Surrogate-model predictions

Compound & Symmetry & System & Functional & Remark & Result \\
\hline
θ-Al2O3 & C2/m & Mg on Al's site next to Si on O's site & ML-predicted HSE06 & shallow levels aren't counted & 0/-1 charge-state transition energy above the VBM 3.37 eV \\
ZnS & F-43m & mobile interstitial Mo with charge 0, zinc-blende & ML-estimated r2SCAN & - & migration barrier 1.07 eV \\
tetragonal GeO2 & - & nearest-neighbor pair of a N interstitial and Nb at a Ge site & ML-estimated HSE06 & - & binding energy for E_F pinned at mid-gap 0.45 eV \\
monoclinic HfO2 & - & complex of an In_Hf substitution and Si replacing an O atom & ML-estimated HSE06 & shallow levels aren't counted & energy of the +3/+1 transition above the valence band top 2.93 eV \\
Hf0.5Zr0.5O2 in hafnia's polar orthorhombic form, with Hf and Zr in alternate (001) planes & - & complex of manganese substituting for zirconium and a vacancy on the hafnium site & estimated HSE06 & - & energy lowering upon pairing, Mn_Zr(+1) + v_Hf(0) → Mn_Zr–v_Hf(+1) 0.73 eV \\
monoclinic ZrO2 & P21/c & substitutional Ti on the Zr site as a nearest neighbour of the W-on-Zr substitution & surrogate HSE06 & - & complex binding energy with E_F at mid-gap 0.25 eV \\
bixbyite In2O3 & Ia-3 & B_In-Zr_In pair & ML-predicted HSE06 & shallow levels aren't counted & transition level above valence band (+2/+1) 0.42 eV \\
diamond-cubic Ge & Fd-3m & nearest-neighbour pair of the Sn_Ge substitutional defect and the Zn-on-Ge substitution & ML-estimated HSE06 & shallow levels aren't counted & depth of the -1/-2 level below the CBM 0.57 eV \\
Cu2O & Pn-3m & interstitial Pt diffusion, cuprite, charge +1 & estimated r2SCAN & - & energy barrier for diffusion (excluding formation) 0.78 eV \\
zinc-blende GaAs & - & single Te atom replacing As immediately neighbouring Nb substituting for Ga & ML-HSE06 & - & neutral binding energy 0.32 eV \\
α-quartz SiO2 & - & Be interstitial immediately neighbouring one Sr atom in place of a host Si atom & estimated HSE06 & shallow levels aren't counted & -1/-2 level relative to the VBM 6.56 eV \\
wurtzite AlN & P63mc & Ca on Al's site next to P on N's site & estimated HSE06 & shallow levels aren't counted & +3/+2 level below the conduction band minimum 4.65 eV \\